Predictions of a model fitted to DFT for materials that may not exist.

We ran ML-DFT-r2SCAN on Y3Zn8Fe15Cu7 (space group #35) and found that its bulk modulus is 121 GPa.
When the (107) facet of FeNi6 (space group #139) is calculated with ML-DFT-r2SCAN, the work function is 4.86 eV.